Estimated by a model fitted to DFT

Q: What does surrogate HSE06 give for cadmium on the calcium site next to substitutional lanthanum on the calcium sublattice in CaF2 in Fm-3m?
A: The binding energy for all-neutral constituents is 1.07 eV.

Task: estimate the ML-predicted HSE06 result for Be on the C sublattice next to Cu occupying one C site in diamond (C).
Answer: binding energy (positive if they attract) (between neutral defects) 5.51 eV

Q: What does ML-predicted HSE06 give for F on Si's site next to Ge on Si's site in 4H-SiC in P63mc?
A: The fixed-charge binding energy (q = -1) is 0.35 eV.

Task: estimate the ML-predicted HSE06 result for In replacing a Hf atom next to Nb at a Hf site in monoclinic HfO2.
Answer: binding energy with the Fermi level at the host's own trapped hole's level -0.12 eV

Q: What does surrogate HSE06 give for interstitial H beside Zr in place of one Ti atom in anatase TiO2?
A: The complex binding energy, Zr_Ti(0) + H_i(+1) → Zr_Ti–H_i(+1) is -0.09 eV.

Q: What does estimated HSE06 give for a nearest-neighbor pair of Mn in place of one Al atom and a Cl_N substitution in wurtzite AlN?
A: The fixed-charge binding energy (q = -1) is 0.99 eV.

Task: estimate the surrogate HSE06 result for substitutional Na on the B sublattice next to a Si_B substitution in bulk hexagonal BN.
Answer: binding energy (positive if they attract) (Na_B(-1) + Si_B(+1) → Na_B–Si_B(0)) 1.74 eV

Q: What does ML-predicted HSE06 give for the C_Sr substitutional defect next to In substituting for Ti in tetragonal SrTiO3?
A: The binding energy (positive if they attract) (between neutral defects) is 2.15 eV.

Task: estimate the ML-predicted HSE06 result for Al on Si's site next to Se on O's site in quartz (SiO2) in P3221.
Answer: pair binding energy (Al_Si(0) + Se_O(+2) → Al_Si–Se_O(+2)) 3.24 eV

Task: estimate the ML-estimated HSE06 result for one Mn atom in place of a host Si atom and one F atom in place of a host Si atom side by side in c-Si.
Answer: binding energy (positive if they attract) (between neutral defects) 1.96 eV

Q: What does estimated HSE06 give for a single S atom replacing O immediately neighbouring interstitial Ni in orthorhombic Si2N2O?
A: The fixed-charge binding energy (q = +2) is 0.17 eV.

Q: What does ML-estimated HSE06 give for the Ge_In-V_P pair in zinc-blende InP?
A: The binding energy for all-neutral constituents is 0.99 eV.

Q: What does ML-estimated HSE06 give for a complex of a Mn atom occupying a Ga site and S replacing an As atom in zinc-blende GaAs?
A: The binding energy of the +1 complex is 0.37 eV.

Q: What does ML-predicted HSE06 give for a Fe interstitial beside an In atom occupying a Zr site in monoclinic ZrO2?
A: The binding energy (positive if they attract) (Fermi level at the conduction band's bottom) is 0.16 eV.

Task: estimate the ML-predicted HSE06 result for the Ca_Si-Si_N pair in beta-Si3N4 in P63/m.
Answer: binding energy (positive if they attract) (Fermi level at mid-gap) 1.7 eV

Task: estimate the ML-predicted HSE06 result for substitutional Sb on the Ga site with the F_i defect as its nearest neighbour in β-Ga2O3 in C2/m.
Answer: binding energy of the +2 complex 0.03 eV